Machine-learning estimates (not first-principles results).

Crystal; Space group; Case; Functional; Remark; Result
CsBeVS3; P63/mmc, hexagonal; -; ML-DFT-r2SCAN; -; high-frequency dielectric constant ε_∞ (r2SCAN) 6.5
a-Ge19Si12Te28Se8S33 (at.%); -; -; ML-DFT-HSE06; a learned potential made the glass; estimated E_g excluding tail states 1.9 eV
SrN2O6(100)/Ac2O3(01-11) interface; -; -; ML-r2SCAN+rVV10 with HSE06 band edges; -; barrier height for holes going from SrN2O6 to Ac2O3 -3.0 eV
Ca2GeO4(100)/AlF3(10-14) interface; -; -; ML-r2SCAN+rVV10 with HSE06 band edges; -; barrier height for holes going from Ca2GeO4 to AlF3 3.9 eV
K2Ca2Ce2Zr2O7; Imm2, orthorhombic; -; ML-DFT-r2SCAN; -; enthalpy of formation -2.8 eV/atom
post-perovskite CaSnO3; -; migration of the oxygen vacancy, ion charge: -2, path: the easiest; ML-HSE06 on a learned potential's paths; -; migration energy 0.9 eV
a-Hf17Ge61S22 (at.%); -; -; ML-r2SCAN with HSE06's shift; "a learned potential made the glass; this method failed a lab check"; estimated E_g (Tauc) 1.1 eV
Li4Pd; I4/m, tetragonal; -; ML-DFT-r2SCAN; -; electrical resistivity at 300 K 11 μΩ·cm
BaSrCa3Te2PN; P1, triclinic; -; ML-r2SCAN+rVV10; -; estimated energy gap 1.5 eV
a-Si0.92Zr0.08O1.106N0.596; -; -; ML-r2SCAN with HSE06's shift; "a learned potential made the glass; this method failed a lab check"; estimated E_g (Tauc) 4.2 eV
Er3Lu3In2N8; R-3, rhombohedral; -; ML-GW (G0W0@r2SCAN); 4f levels left out; estimated energy gap 2.1 eV
Mg4Pd15Bi; P4/mmm, tetragonal; -; ML-DFT-r2SCAN; -; bulk modulus B 144 GPa